| crystal | space group | theory | remark | result |
|---|---|---|---|---|
| C3H4B6Ti | P2_1/c | ML-r2SCAN+SOC | - | conduction-band spin-splitting coefficient α 0.0000 eV Å |
| La12Pb11O36 | P1 | ML-r2SCAN+U | - | E 113 GPa |
| Ge–Zn–Sn–O glass (25.2 at.% Ge, 7.9 at.% Zn, 2.9 at.% Sn and 64 at.% O) | - | ML-r2SCAN+rVV10 | a learned potential made the glass | average bond length d_avg 1.848 Å |
| O5H6N2 | P2_12_12_1 | ML-r2SCAN+rVV10 shifted to the HSE06 gap | - | predicted absorption onset relative to the band gap 0.072 eV |
| bismuth telluride iodide (BiTeI) | P3m1 | ML-r2SCAN+rVV10 shifted to the HSE06 gap | - | predicted absorption onset relative to the band gap 0.139 eV |
| amorphous Ni91Hf5Ta3La1 oxynitride with 32% N | - | ML-r2SCAN+rVV10 | a learned potential made the glass | average cation coordination 4.78 |
| Y8P4W3S | R-3m | ML-r²SCAN | - | product of bulk resistivity and mean free path (ρ0λ) along the optimal axis 26.4 ×10⁻¹⁶ Ω m² |
| Hf2MnPN4 | R-3m | ML-r²SCAN | - | electronic DOS g(EF) 0.174 per eV per atom |